{"formula": "Hf3Si/amorphous Al2O3 interface", "xc": "ML-r²SCAN", "remark": "a learned potential made the glass", "rigid work of separation [J/m^2]": 2.9}
{"formula": "monoclinic TaGaPbO5", "sg": "C2/c", "xc": "ML-r²SCAN", "estimated VBM–CBM gap [eV]": 3.2}